Machine-learning estimates, not calculations

crystalline InGaZnO4, with Ga and Zn ordered in rows, nearest-neighbor pair of Y in place of one In atom and Al at a Ga site by ML-HSE06 -> pair binding energy (Al_Ga(0) + Y_In(+1) → Al_Ga–Y_In(+1)) 0.03 eV
anatase TiO2, one La atom in place of a host Ti atom as a nearest neighbour of N occupying one O site by estimated HSE06 -> binding energy (positive if they attract) (La_Ti(-1) + N_O(+2) → La_Ti–N_O(+1)) 0.34 eV
m-ZrO2, one Sc atom in place of a host Zr atom paired with a single Ba atom replacing Zr at nearest-neighbour distance by ML-estimated HSE06 -> binding energy (positive if they attract) (Ba_Zr(+1) + Sc_Zr(-1) → Ba_Zr–Sc_Zr(0)) 0.92 eV
4H-SiC, carbon interstitial paired with an iron interstitial by ML-estimated HSE06 -> charge-neutral pair binding energy 2.1 eV
zinc-blende GaP (space group F-43m), Se-on-P substitution as a nearest neighbour of substitutional Se on the P site by estimated HSE06 -> binding energy with pair and constituents neutral -0.36 eV
Si2N2O (space group Cmc21), complex of Ti on the Si site and a C_i interstitial by estimated HSE06 -> binding energy with pair and constituents neutral 0.76 eV
zinc-blende AlAs, hafnium in place of one aluminum atom paired with an arsenic vacancy by surrogate HSE06 -> energy gain upon Hf_Al(+1) + v_As(+1) → Hf_Al–v_As(+2) 0.25 eV
hexagonal La2O3, Mg on the La site beside a Ba atom occupying a La site by estimated HSE06 -> complex binding energy, Ba_La(-1) + Mg_La(+1) → Ba_La–Mg_La(0) 0.82 eV
rock-salt MgO, complex of a B atom occupying a Mg site and P substituting for O by surrogate HSE06 -> pair binding energy at total charge 0 2.78 eV
zinc-blende GaAs, gallium atom occupying an arsenic site paired with an extra, interstitial fluorine atom by ML-HSE06 -> binding energy of the -1 complex 0.79 eV
molybdenite (MoS2) (space group P63/mmc), nearest-neighbor pair of interstitial Li and C on the Mo site by ML-estimated HSE06 -> energy gain upon C_Mo(-2) + Li_i(+1) → C_Mo–Li_i(-1) 1.49 eV
cubic BAs (space group F-43m), Al on B's site next to N on As's site by ML-estimated HSE06 -> energy released by the reaction Al_B(0) + N_As(0) → Al_B–N_As(0) 1.08 eV
α-Al2O3, Ti on the Al sublattice and the Be interstitial side by side by estimated HSE06 -> binding energy (positive if they attract) (Ti_Al(0) + Be_i(+2) → Ti_Al–Be_i(+2)) 0.15 eV
wurtzite ZnO, Sb_Zn-Zr_Zn pair by estimated HSE06 -> binding energy of the complex formed via Sb_Zn(+1) + Zr_Zn(+2) + 2 e⁻ → Sb_Zn–Zr_Zn(+1) -0.05 eV
wurtzite BeO, N on the O sublattice with the Ga_Be substitutional defect as its nearest neighbour by ML-predicted HSE06 -> binding energy with pair and constituents neutral 6.73 eV
w-AlN, As_N-Hf_Al pair by ML-predicted HSE06 -> binding energy when E_F lies at mid-gap 0.06 eV
diamond (C), nearest-neighbor pair of interstitial cobalt and an O_C substitution by ML-HSE06 -> binding energy (positive if they attract) (between neutral defects) 3.8 eV
diamond cubic Si (space group Fd-3m), Mg in place of one Si atom next to a Be atom at an interstitial site by ML-predicted HSE06 -> fixed-charge binding energy (q = 0) 2.43 eV
bixbyite Sc2O3, single Fe interstitial and Te on the O sublattice side by side by ML-predicted HSE06 -> binding energy (positive if they attract) (Te_O(+2) + Fe_i(+3) → Te_O–Fe_i(+5)) -0.86 eV
sphalerite ZnSe, Ba-on-Zn substitution directly beside In occupying one Zn site by estimated HSE06 -> binding energy, neutral complex from neutral partners 0.02 eV
wurtzite GaN, Cl_N-F_i pair by surrogate HSE06 -> binding energy (positive if they attract) (between neutral defects) 3.61 eV
quartz (SiO2) (space group P3221), Al on the Si sublattice directly beside the Be-on-Si substitution by ML-estimated HSE06 -> binding energy (positive if they attract) (between neutral defects) 1.42 eV
HfZrO4 (space group Pc), nearest-neighbor pair of substitutional La on the Hf sublattice and an Ag_Zr substitution, an ordered alloy by ML-predicted HSE06 -> binding energy (positive if they attract) (Fermi level at the conduction band's bottom) -0.18 eV
germanium, first-neighbour pair formed by substitutional Cl on the Ge site and substitutional Ag on the Ge site by surrogate HSE06 -> neutral complex dissociation energy 2.59 eV